Machine-learned estimates follow: all values approximate what the named method would give, and none is a calculation or measurement. Some random noise has been added.

At the ML-HSE06 level, the defect-pair binding energy for the Si-on-O substitution adjacent to the Al interstitial in cuprite Cu2O (remark: all defects neutral) is 1.5 eV.
The ML-HSE06 result for the pair binding energy of a pair of adjacent defects in wurtzite BeO comprising P on the O sublattice and one P atom in place of a host O atom (remark: all defects neutral) is 3.2 eV.
Estimated neutral-state binding energy for W substituting for Sn and the W-on-Sn substitution in adjacent positions in the SnO2 lattice (ML-HSE06): about -0.6 eV.
ML-HSE06 puts the defect-pair binding energy for substitutional Zn on the B site next to an extra N atom between lattice sites in zinc-blende BAs (remark: all defects neutral) at 0.7 eV.
For reference, the ML-HSE06 pairing energy (isolated neutral defects minus neutral pair, positive if bound) for Hf0.5Zr0.5O2 in hafnia's polar orthorhombic form, with Hf and Zr in alternate (001) planes containing a single Y atom replacing Zr and substitutional Y on the Hf site as nearest neighbours is 0.4 eV.
At the ML-HSE06 level, the complex binding energy (sum of the two neutral formation energies minus that of the neutral pair) for a single S adatom directly beside an extra Zr atom on the monolayer in monolayer MoSe2 is about 3.19 eV.
Question: For the defect formed when the N vacancy captures an interstitial Au atom in wurtzite GaN, what is the neutral-pair binding energy (positive when the pair is more stable than its separate neutral parts) in ML-HSE06? Answer: 5.6 eV.
At the ML-HSE06 level, the defect-defect binding energy for an interstitial Hf atom and one Hf atom in an interstitial position on neighbouring sites in Cu2O (Pn-3m) (remark: all defects neutral) is about 2.2 eV.
Here the neutral-pair binding energy (positive when the pair is more stable than its separate neutral parts) for a single S atom replacing O next to the Au_Mg substitutional defect in rock-salt MgO is given by ML-HSE06 as 1.7 eV.
Method: ML-HSE06; property: neutral-pair binding energy (positive when the pair is more stable than its separate neutral parts); structure: In0.5Ga0.5As, with In and Ga in alternate (001) planes (the real alloy is mostly random) with one Hf atom in an interstitial position sitting right next to an extra O atom between lattice sites; value: 1.99 eV.
Q: What is the ML-HSE06 neutral-pair binding energy (positive when the pair is more stable than its separate neutral parts) for a pair of adjacent defects in bixbyite Sc2O3 comprising the Si_O substitutional defect and an extra vanadium atom between lattice sites? A: about 3.25 eV.
Modelling the nearest-neighbour pair of the C_Si substitutional defect and the Ca_N substitutional defect in orthorhombic Si2N2O with ML-HSE06, one finds that the pair stabilization energy (energy saved by combining two neutral defects into a neutral complex) is 2.51 eV.
If you need the pair binding energy for WS2 (P63/mmc) with a single S vacancy sitting right next to Mo occupying one W site (remark: all defects neutral), ML-HSE06 gives 0.6 eV.
With the ML-HSE06 functional, the pair binding strength (energy by which the neutral pair lies below its separate neutral constituents) for an interstitial O atom and Cr at an interstitial site side by side in InGaZnO4 works out to 4.31 eV.
If ML-HSE06 is used for C on the S sublattice as a nearest neighbour of substitutional P on the W site in monolayer WS2, the resulting pair binding energy (neutral charge states, negative if unbound) is about 2.2 eV.
For the first-neighbour pair formed by the N_O substitutional defect and an extra Zn atom between lattice sites in ZnO (P63mc), the ML-HSE06 binding energy (energy released when two neutral defects form a neutral pair) is about 2.2 eV.
Note that the ML-HSE06 defect binding energy (pair and separate parts all uncharged, positive means bound) for the Zn_B substitutional defect and a single C interstitial in adjacent positions in the zinc-blende BAs lattice is 1.12 eV.
